Compound  Method  Remark  Modulus of elasticity [GPa]
amorphous AlSiCaON (21.1 at.% Al, 14.6 at.% Si, 7.3 at.% Ca, 34.8 at.% O and 22.2 at.% N)  ML-r2SCAN+rVV10  a learned potential made the glass  144